Predictions of a model fitted to DFT

* Cu3Au(111)/4H-structured SiC(10−10): ML-r²SCAN+rVV10 (remark: this method failed a lab check) work of separation 2.7 J/m²
* Sb(0001)/Al-terminated V2AlC(0001): ML-r²SCAN+rVV10 (remark: this method failed a lab check) work of separation 0.9 J/m²
* Cu3Au(111) on W2C(111) (ζ-Fe2N structure): ML-r²SCAN+rVV10 (remark: this method failed a lab check) work of separation 3.0 J/m²
* Ag(001)/La2SiO5(−101): ML-r²SCAN+rVV10 (remark: this method failed a lab check) work of separation 0.7 J/m²
* Cd(0001)/BiOCl(001): ML-r²SCAN+rVV10 (remark: this method failed a lab check) work of separation 0.3 J/m²
* Ir(001)/LiTaO3(11−20): ML-r²SCAN+rVV10 (remark: this method failed a lab check) work of separation 1.9 J/m²
* In(101)/HfN(110): ML-r²SCAN+rVV10 (remark: this method failed a lab check) work of separation 2.3 J/m²
* Y(0001) on OsO2(101) (rutile structure): ML-r²SCAN+rVV10 (remark: this method failed a lab check) work of separation 5.3 J/m²
* V(110)/ZnTiO3(0001): ML-r²SCAN+rVV10 (remark: this method failed a lab check) work of separation 2.3 J/m²
* Al(001)/Ti-terminated Ti2SC(0001): ML-r²SCAN+rVV10 (remark: this method failed a lab check) work of separation 3.8 J/m²
* Ca(001)/ZnAl2O4(001): ML-r²SCAN+rVV10 (remark: this method failed a lab check) work of separation 1.4 J/m²
* Na(110)/brookite-structured TiO2(001): ML-r²SCAN+rVV10 (remark: this method failed a lab check) work of separation 1.2 J/m²